These calculated values have been blurred a little, so none is exact.

For the dopant energy at the interface relative to that in bulk Al0.5Ga0.5As for Sb replacing As at the interface between Al0.5Ga0.5As and the GaAs(001) substrate (1.56×10¹⁴ per cm²), the approximate DFT (r2SCAN) value is about -0.11 eV.
Within the approximate DFT (r2SCAN) approximation, the dopant energy at the interface relative to that in bulk GaAs for interfacial B occupying Al or Ga lattice sites in the Al0.25Ga0.75As/GaAs(001) heterostructure (1.56×10¹⁴ per cm²) takes the value -0.1 eV.
The dopant energy at the interface relative to that in bulk GaP that approximate hybrid DFT (HSE06) assigns to an interstitial copper impurity at the film-substrate interface of GaP on Si(001) (1.69×10¹⁴ per cm²) is -0.74 eV.
In this work, the dopant energy at the interface relative to that in bulk GaAs for Si in place of Al or Ga at the interface of Al0.5Ga0.5As on GaAs(001) (0.78×10¹⁴ per cm²) at the approximate DFT (r2SCAN) level is 0.0 eV.
In this work, the dopant energy at the interface relative to that in bulk GaAs for an interstitial copper atom at the interface of Al0.25Ga0.75As grown on (001)-oriented GaAs (1.56×10¹⁴ per cm²) at the approximate hybrid DFT (HSE06) level is -0.1 eV.
The short answer is that the approximate DFT (r2SCAN) dopant energy at the interface relative to that in bulk Si0.5Ge0.5 for Cl as an interstitial at the interface of Si0.5Ge0.5 on Si(110) (0.6×10¹⁴ per cm²) (remark: the alloy is an ordered stand-in) is about 0.1 eV.
Applied to Zn replacing Ga at the interface between InAs and the GaSb(001) substrate (1.33×10¹⁴ per cm²), approximate hybrid DFT (HSE06) gives the dopant energy at the interface relative to that in bulk GaSb as -0.16 eV.
According to approximate DFT (r2SCAN), the dopant energy at the interface relative to that in bulk GaAs for C replacing As at the interface between Al0.5Ga0.5As and the GaAs(001) substrate (1.56×10¹⁴ per cm²) equals -0.29 eV.
The entry for interfacial Sn occupying Ga or In lattice sites in the In0.5Ga0.5As/InP(001) heterostructure (1.43×10¹⁴ per cm²) records the approximate DFT (r2SCAN) dopant energy at the interface relative to that in bulk InP as about -0.23 eV.
Applied to S incorporated on Ge or Si sites at the boundary between the Si0.5Ge0.5 layer and the underlying Si(001) (0.84×10¹⁴ per cm²) (remark: the alloy is an ordered stand-in), approximate DFT (r2SCAN) gives the dopant energy at the interface relative to that in bulk Si0.5Ge0.5 as about -0.06 eV.
